Machine-learning estimates, not calculations

## ruthenium disulfide (100) grown on rhombohedral lanthanum aluminate (01-12)
estimated r²SCAN+rVV10 results
interfacial work of separation: 0.7 J/m^2

## Cu3Au(111) grown on actinium(111)
estimated r²SCAN+rVV10 results
interfacial work of separation: 2.6 J/m^2

## ScPt(110) grown on Cu15Si4(100)
estimated r²SCAN+rVV10 results
interfacial work of separation: 2.9 J/m^2

## Fm-3m Ni(111) on P42/nmc Nb4O5(201)
estimated r²SCAN+rVV10 results
interfacial work of separation: 2.8 J/m^2

## cubic lead titanate (100) grown on zinc indium selenide (100)
estimated r²SCAN+rVV10 results
interfacial work of separation: 0.3 J/m^2

## barium stannate (100) grown on PZT 50/50 (110) [perovskite (100)]
estimated r²SCAN+rVV10 results
interfacial work of separation: 2.7 J/m^2

## PmPo(100) grown on YCu5(0001)
estimated r²SCAN+rVV10 results
interfacial work of separation: 1.9 J/m^2

## R3m BaTiO3(11-20) on F-43m BeTe(110)
estimated r²SCAN+rVV10 results
interfacial work of separation: 1.5 J/m^2

## lead telluride (100) grown on magnesium sulfide (100)
estimated r²SCAN+rVV10 results
interfacial work of separation: 0.3 J/m^2

## lithium zinc phosphide (110) grown on gallium(III) selenide (010)
estimated r²SCAN+rVV10 results
interfacial work of separation: 1.1 J/m^2

## AlGaN2(010) [wurtzite (10-10)] grown on 6H silicon carbide (10-10)
estimated r²SCAN+rVV10 results
interfacial work of separation: 4.5 J/m^2

## CuAu3(100) grown on In6WO12(11-20)
estimated r²SCAN+rVV10 results
remark: this method failed a lab check: work of separation
interfacial work of separation: 1.3 J/m^2

## ZrMo2(111) grown on gallium fluoride (01-12)
estimated r²SCAN+rVV10 results
remark: this method failed a lab check: work of separation
interfacial work of separation: 2.6 J/m^2

## platinum(111) grown on Sc5Ge3(10-10)
estimated r²SCAN+rVV10 results
interfacial work of separation: 4.9 J/m^2

## CaAg(010) grown on aluminum diboride (0001)
estimated r²SCAN+rVV10 results
interfacial work of separation: 2.2 J/m^2

## ruthenium(0001) grown on Ag2BaSnS4(010)
estimated r²SCAN+rVV10 results
remark: this method failed a lab check: work of separation
interfacial work of separation: 2.2 J/m^2

## P-6m2 WN(10-10) on Pnma Ni2Si(101)
estimated r²SCAN+rVV10 results
interfacial work of separation: 1.9 J/m^2

## Sr(001) on VN(110) (rock salt structure)
estimated r²SCAN+rVV10 results
remark: this method has passed no lab check, and failed one on pairs that react
interfacial work of separation: 2.2 J/m^2

## Ti5Si4(100) grown on yttrium fluorosulfide (0001)
estimated r²SCAN+rVV10 results
remark: this method failed a lab check: work of separation
interfacial work of separation: 1.3 J/m^2

## YZn(111) grown on CoSn(0001)
estimated r²SCAN+rVV10 results
interfacial work of separation: 3.5 J/m^2

## boron phosphide (110) grown on cadmium telluride (110)
estimated r²SCAN+rVV10 results
interfacial work of separation: 0.8 J/m^2

## Cmce CoGe2(110) on P42/mnm GeO2(110)
estimated r²SCAN+rVV10 results
remark: this method failed a lab check: work of separation
interfacial work of separation: 1.4 J/m^2

## zirconium monosulfide (001) grown on zinc metatitanate (0001)
estimated r²SCAN+rVV10 results
remark: this method failed a lab check: work of separation
interfacial work of separation: 0.6 J/m^2

## lutetium monosulfide (100) grown on zirconium monotelluride (11-20)
estimated r²SCAN+rVV10 results
interfacial work of separation: 1.5 J/m^2

## TbZn(100) grown on tetragonal molybdenum dioxide (001)
estimated r²SCAN+rVV10 results
interfacial work of separation: 4 J/m^2

## potassium tetrachloropalladate(II) (001) grown on lead selenide (100)
estimated r²SCAN+rVV10 results
interfacial work of separation: 0.2 J/m^2

## F-43m NiMnSb(100) on Cmcm Y3Ge4(001)
estimated r²SCAN+rVV10 results
interfacial work of separation: 2.6 J/m^2

## Immm K2PtS2(011) on Fd-3m Si(110)
estimated r²SCAN+rVV10 results
interfacial work of separation: 0.4 J/m^2

## Pt5Se4(001) grown on thorium(111)
estimated r²SCAN+rVV10 results
interfacial work of separation: 2.8 J/m^2

## tungsten carbide (10-10) grown on magnesium(0001)
estimated r²SCAN+rVV10 results
interfacial work of separation: 2.7 J/m^2

## zinc diphosphide (001) grown on strontium fluoride (111)
estimated r²SCAN+rVV10 results
interfacial work of separation: 0.4 J/m^2

## Fm-3m La(111) on Pm-3m MgAu(100)
estimated r²SCAN+rVV10 results
interfacial work of separation: 2.7 J/m^2